{"formula": "B1 NdSb(100)/cubic CrN(100)", "xc": "ML-r2SCAN+rVV10 with HSE06 band edges", "remark": "this method failed a lab check; 4f levels left out", "electron barrier height [eV]": 0.57}
{"formula": "amorphous hafnium-germanium-tellurium-selenium (28 at.% Hf, 33 at.% Ge, 10 at.% Te and 29 at.% Se)", "xc": "ML-r2SCAN+rVV10", "remark": "a learned potential made the glass", "modulus of elasticity in tension [GPa]": 56}
{"formula": "Ca4LaSiAs3P3", "sg": "Cm", "xc": "ML-HSE06", "estimated band-gap energy [eV]": 0.11}
{"formula": "a-SiB1.28C1.72 (density 2.455 g/cm³)", "xc": "ML-r2SCAN+rVV10", "remark": "a learned potential made the glass", "modulus of elasticity in tension [GPa]": 251}